Surrogate-model predictions

InGaZnO4, I interstitial in charge state +1, ordered crystalline by estimated r2SCAN => hopping barrier for long-range diffusion 0.75 eV
ZnO (P63mc), diffusing Sn interstitials in charge state 0, wurtzite by ML-r2SCAN => kinetic barrier to long-range diffusion 0.97 eV
Si2N2O (Cmc21), N_O-K_i pair by ML-predicted HSE06 => fixed-charge binding energy for N_O(-1) + K_i(+1) → N_O–K_i(0) 1.12 eV
α-Al2O3, Mg replacing an Al atom paired with interstitial Cl by ML-estimated HSE06 => energy lowering upon pairing, Mg_Al(-1) + Cl_i(+1) → Mg_Al–Cl_i(0) 0.93 eV
zinc-blende CdTe, Ga_Cd substitution paired with I on the Te site by ML-estimated HSE06 => binding energy with the Fermi level at the conduction band's bottom -0.13 eV
monoclinic ZrO2 (P21/c), nearest-neighbour configuration of interstitial O and the Ga-on-Zr substitution by estimated HSE06 => energy gain upon Ga_Zr(-1) + O_i(-2) → Ga_Zr–O_i(-3) 0.01 eV
Cu2O (Pn-3m), N on O's site next to interstitial Be by ML-estimated HSE06 => complex binding energy for total charge 0 1.02 eV
wurtzite AlN, As on N's site next to Sn on Al's site by surrogate HSE06 (remark: shallow levels aren't counted) => ε(+4/+3) − E_V 0.04 eV
zinc-blende SiGe (F-43m), C at a Si site next to a Cu_i interstitial, an ordered alloy by surrogate HSE06 (remark: shallow levels aren't counted) => transition level above valence band (0/-1) 0.88 eV
rhombohedral LaAlO3, Mg occupying one Al site directly beside substitutional Cu on the La site by ML-predicted HSE06 (remark: shallow levels aren't counted) => transition level above valence band (0/-1) 0.68 eV
YF3, S substituting F and migrating via a F vacancy in charge state -2, orthorhombic by ML-r2SCAN => migration barrier 2.11 eV
tetragonal SrTiO3, V_Sr defect immediately neighbouring Cu on the Ti sublattice by surrogate HSE06 => binding energy when E_F lies at the host's own trapped hole's level 0.72 eV
bixbyite In2O3, C on O's site next to Sb on In's site by estimated HSE06 => stabilization energy of the pair in C_O(+2) + Sb_In(+2) → C_O–Sb_In(+4) -0.84 eV
hafnon (HfSiO4), Ag substituting for Si next to Cl substituting for O by surrogate HSE06 => binding energy of the neutral pair 7 eV
Hf0.5Zr0.5O2 in hafnia's polar orthorhombic form, with Hf and Zr in alternate (001) planes, Mn-on-Hf substitution directly beside the Ta_Hf substitutional defect by ML-predicted HSE06 => neutral binding energy 2.99 eV
bulk hexagonal BN, F substituting for N directly beside Ga occupying one B site by ML-estimated HSE06 (remark: shallow levels aren't counted) => ε(+1/0) − E_V 2.57 eV
SiC, interstitially diffusing N in the +2 charge state, 4H by estimated r2SCAN => hopping barrier for long-range diffusion 2.17 eV
zinc-blende GaAs, Fe substituting Ga and migrating via a Ga vacancy, q = -4 by surrogate r2SCAN => energy barrier for diffusion (excluding formation) 1.96 eV
monoclinic HfO2 (P21/c), extra Mn atom between lattice sites adjacent to a single W atom replacing Hf by ML-estimated HSE06 => binding energy (positive if they attract) (W_Hf(+1) + Mn_i(0) → W_Hf–Mn_i(+1)) 0.78 eV
anatase TiO2 (I41/amd), one Li atom in an interstitial position immediately neighbouring a single Ti vacancy by ML-HSE06 => energy gain upon v_Ti(-4) + Li_i(+1) → v_Ti–Li_i(-3) 1.29 eV
bulk 2H-WS2, Ca substituting for W next to substitutional Ti on the W sublattice by surrogate HSE06 => complex binding energy with E_F at mid-gap -0.07 eV
alpha-quartz SiO2 (P3221), Sn on Si's site next to Sn on Si's site by ML-predicted HSE06 (remark: shallow levels aren't counted) => 0/-1 level, VBM-referenced 5.94 eV
hexagonal La2O3 (P-3m1), Mg at a site normally held by La and substitutional K on the La site side by side by ML-estimated HSE06 (remark: shallow levels aren't counted) => transition level above valence band (0/-1) 0.88 eV
zinc-blende ZnTe, Sb in interstitial configuration, q = +1 by ML-estimated HSE06 => migration barrier 0.72 eV
C (Fd-3m), substitutional Sn on the C site and the Si_C substitutional defect on neighbouring sites by ML-predicted HSE06 => equilibrium binding energy at the valence band's top -1.79 eV
quartz-type GeO2, B_i with charge +1 by ML-HSE06 => activation energy for migration 1.55 eV
rock-salt MgO, Cd-on-Mg substitution with Fe occupying one Mg site as its nearest neighbour by ML-HSE06 => binding energy (attraction positive) for Cd_Mg(+1) + Fe_Mg(+1) → Cd_Mg–Fe_Mg(+2) -0.13 eV
CaF2 (Fm-3m), Cr at an interstitial site adjacent to Li at an interstitial site by ML-estimated HSE06 => binding energy (positive if they attract) (between neutral defects) 1.37 eV
β-Si3N4, Zn in interstitial configuration in the +2 charge state by ML-predicted r2SCAN => hopping barrier for long-range diffusion 0.06 eV
wurtzite BeO, Sc-on-Be substitution in the first coordination shell of the N_O substitutional defect by surrogate HSE06 => reaction energy gain for N_O(-1) + Sc_Be(-1) → N_O–Sc_Be(-2) -0.27 eV
wurtzite GaN (P63mc), missing Ga atom next to a Li interstitial by ML-predicted HSE06 => binding energy evaluated at the conduction band's bottom 3.37 eV
germanium, Ga on Ge's site next to interstitial Ni by ML-estimated HSE06 (remark: shallow levels aren't counted) => 0/-1 charge-state transition energy above the VBM 0.28 eV